Machine-learning estimates, not calculations

Formula & Theory & Separation work [J/m²] \\
\hline
HfTe5(010) covered by Ni2B(110) & ML-predicted r2SCAN+rVV10 & 1.79 \\
Pnma CoB(110) on I4/mmm NbGa3(001) & ML-predicted r2SCAN+rVV10 & 3.59 \\